Estimates for ideal, clean interfaces

Tc (10-11) on a ScNi$_{2}$ (110) substrate by ML-predicted r2SCAN+rVV10 -> work of separation 4.65 J/m^2
PdCoO$_{2}$ (0001) on a V$_{6}$Si$_{5}$ (110) substrate by ML-predicted r2SCAN+rVV10 -> work of separation 5.14 J/m^2
WB (001) on a tetragonal MoO$_{2}$ (001) substrate by ML-predicted r2SCAN+rVV10 -> work of separation 2.14 J/m^2
NbSe$_{2}$ (0001) on a KBiS$_{2}$ (11-20) substrate by ML-predicted r2SCAN+rVV10 (remark: this method failed a lab check: work of separation) -> work of separation 0.41 J/m^2
NiGe (101) on a RbSmO$_{2}$ (10-14) substrate by ML-predicted r2SCAN+rVV10 (remark: this method failed a lab check: work of separation) -> work of separation 1.29 J/m^2
Ti$_{3}$O (0001) on a Ni$_{3}$C (01-12) substrate by ML-predicted r2SCAN+rVV10 -> work of separation 5.29 J/m^2
Fe$_{3}$O$_{4}$ (100) on a V (100) substrate by ML-predicted r2SCAN+rVV10 -> work of separation 4.44 J/m^2
YGe$_{3}$ (010) on a LaCuO$_{3}$ (01-12) substrate by ML-predicted r2SCAN+rVV10 -> work of separation 6.65 J/m^2
V(110) on Si3N4(10−10) (α-silicon nitride structure) by ML-predicted r2SCAN+rVV10 (remark: this method failed its lab check) -> work of separation 3.52 J/m^2
Ni (100) on an InGaO$_{3}$ (10-12) substrate by ML-predicted r2SCAN+rVV10 (remark: this method failed a lab check: work of separation) -> work of separation 2.41 J/m^2
cubic GaN (100) on an InSb (100) substrate by ML-predicted r2SCAN+rVV10 -> work of separation 2.43 J/m^2
WC (11-20) on a Pt (100) substrate by ML-predicted r2SCAN+rVV10 -> work of separation 5.72 J/m^2